Surrogate-model predictions.

Formula, Space group, System, Functional, Remark, Result
NbW2Au, P4/mmm, -, ML-r²SCAN+rVV10, -, G 102 GPa
Ba0.5Ca0.5HfO3/SrZrO3 on BaSnO3(001), -, -, an ML model of a dielectric-dependent hybrid with spin–orbit coupling, this method failed a lab check, conduction band offset Ec(SrZrO₃) − Ec(Ba₀.₅Ca₀.₅HfO₃) -0.11 eV
CaNiO₂ (calcium nickel oxide), "Cmcm, orthorhombic", (010) surface plane, ML-r²SCAN+U, -, VBM depth below vacuum 3.06 eV
ordered Mg₀.₅Hg₀.₅SiAs₂, "I4̄, tetragonal", hydrogen interstitial, "an ML model of the study of a defect (r²SCAN, against HSE06's band edges)", further charges may be stable, defect formation energy at mid-gap under the most favorable growth conditions 1.46 eV
CuAu(101) on HfO2(−111) (baddeleyite structure), -, -, ML-r²SCAN+rVV10 with HSE06 band edges, -, electron barrier height 2.19 eV
Y₂MoO₆ (yttrium molybdenum oxide), "P321, trigonal", -, ML-HSE, -, estimated electronic band gap 3.83 eV
Ba₃LaO₄ (barium lanthanum oxide), "R3̄m, rhombohedral", (011̄5) surface plane, ML-r²SCAN, -, specific surface energy 0.49 J/m^2
AgTaO3/CaHfO3 on AgTaO3(001), -, -, an ML model of a dielectric-dependent hybrid with spin–orbit coupling, this method failed a lab check, conduction band offset Ec(CaHfO₃) − Ec(AgTaO₃) 2.55 eV
Ag₂CdTe₂ (silver cadmium telluride), "R3̄m, rhombohedral", -, ML-HSE06+D3, -, E_form -0.16 eV per atom
silver(I) bromide, "Cmcm, orthorhombic", evaluated at temperature T = 300 K, ML-r²SCAN, -, lattice contribution to thermal conductivity in the isotopically pure limit 0.51 W/m-K
Co5Pt2Bi, I4/mcm, -, ML-r²SCAN, -, estimated electronic band gap 0.00 eV
neodymium oxyfluoride, "Pbca, orthorhombic", -, ML-r²SCAN, -, valence-band hole effective mass 3.00 m_e
amorphous Al₀.₄₁Hf₀.₃₁Ge₀.₁₈Si₀.₁O₁.₁₃₄N₀.₄₄₁, -, -, ML-r²SCAN, a learned potential made the glass, dielectric constant κ (static) 12.6
HoPdAl, Pnma, -, ML-r²SCAN, -, resistivity ρ at 300 K 32.4 micro-ohm cm
SrAuAg3, Cmcm, -, ML-r²SCAN, -, plasma frequency ωp 4.67 eV
LaPS₄, "P1̄, triclinic", -, ML-r²SCAN+rVV10, -, E_form -1.26 eV per atom